Rough figures, taken from calculations and perturbed at random.

Using approximate r²SCAN, we find that the E_rel (lowest found at r = 3.23 Å, q = +3, zero at the nearest pair) for a complex of N-site F and Ga-site Ge in GaN is -0.69 eV.
The valence band offset of Si0.125Ge0.875 with respect to Si0.25Ge0.71875Sn0.03125 obtained with approximate HSE06+SOC for the SiGe (87.5% Ge)–Si0.25Ge0.71875Sn0.03125 heterointerface on Ge(001) is 0.3 eV.
Evaluating the valence band offset of MgGeP2 with respect to Sr2B2O5 for an I-42d MgGeP2 (110)/P21/c Sr2B2O5 (001) heterostructure with approximate r2SCAN+rVV10 with HSE06 band edges gives about 3.58 eV.
Within the approximate HSE approximation, the complex binding energy (isolated defects minus complex) for neutral pair from neutral constituents for a complex of the O vacancy and a H interstitial in α-BeO takes the value 3.1 eV.
For the metastable (0/−) charge transition level above the VBM for a complex of Si-site Mg and the N vacancy in β-Si3N4, the approximate HSE value is about 0.98 eV.
Modelling crystalline Hf3MoC4/amorphous HfO2, with 7 interfacial O atoms per nm² (remark: a learned potential made the glass) with approximate r²SCAN, one finds that the work of adhesion W_ad for rigid separation is about 2.61 J/m².
The predicted ΔE_seg (Si0.75Ge0.25 bulk → interface) for Bi substituting for Ge or Si at the Si/Si0.75Ge0.25(001) interface (1.66×10¹⁴ per cm²) (remark: the alloy is an ordered stand-in), using approximate r²SCAN, is about 0.0 eV.
Question: For a LaOCl/CaI2 heterobilayer, what is the conduction band offset of LaOCl with respect to CaI2 in approximate r2SCAN+rVV10 with HSE06 band edges? Answer: about -0.09 eV.
Entry for La5Si3 on Si(001), with segregated Pd (remark: this method failed its lab check): approximate r2SCAN with HSE06 band edges n-type SBH = 0.12 eV.
